{"compound": "Ru-Mo-Ga compound Ru2MoGa", "space_group": "P4/mmm, tetragonal", "system": "(110) facet", "method": "ML-DFT-r2SCAN", "WF [eV]": 4.6}